Estimates, from a fitted model

# ML-estimated band gap [electronvolts]; ML-estimated heat of formation [eV/atom]; ML-estimated Debye temperature θ_D [K]; ML-estimated bulk modulus [GPa]; ML-estimated linear thermal expansion coefficient [10⁻⁶/K]
Li0.02Ag1.98O = 1.7, -0.13, 139, 76, 5.7
CeP2BiO8 = 3.3, -2.73, 396, 95, 9.1
Ca2CuPTe10 = 0.72, -0.47, 160, 27.5, 18.4
NaCr4AlS8 = 1.4, -1.06, 362, 83, 10.3
Na2PdO2 = 1.7, -1.30, 373, 72, 21.3
ZrZnSiP2S10 = 2.6, -0.80, 270, 27.8, 11.0
Ba2NdInS5 = 2.8, -1.98, 249, 50, 12.7
CrAsF8 = 3.8, -2.42, 251, 16.0, 21.5
Al0.96Ga0.04As0.56Sb0.44 = 1.6, -0.42, 337, 66, 4.6
Y1.4Co0.6O3 (C2/m) = 2.4, -3.16, 462, 156, 9.5
Y2BeO3.2S0.8 = 4.3, -3.41, 489, 131, 8.4
Sr2V4(TeO6)3 = 2.5, -2.18, 340, 56, 11.0
In2Ag2GeTe6 = 0.9, -0.26, 158, 29.1, 10.5
RbAg5(AsSe4)2 = 1.3, -0.25, 153, 30.4, 18.3
TmCu3Mn4O12 = 0.73, -1.86, 553, 209, 9.2
Gd0.97Sc1.03Se3 = 1.2, -2.00, 247, 69, 12.8
Cr0.38Ga0.62CuO2 = 2.8, -1.65, 456, 171, 6.9
KTm9Cd4Ni2S20 = 1.8, -1.71, 258, 70, 10.8
TbMgB5O10 (P21/c, #14) = 7.4, -3.01, 720, 163, 6.8
K6Ta3VS22 = 1.8, -0.96, 197, 18.2, 26.9
Ba2V2(SiO5)3 = 2.7, -2.89, 422, 71, 8.2
Rb3V2AsS11 = 1.7, -0.84, 199, 16.9, 27.2
Pt2SmInSe5 = 1.1, -0.92, 201, 66, 11.3
InHg4As4.7Br1.3 = 1.2, -0.19, 153, 35.5, 17.9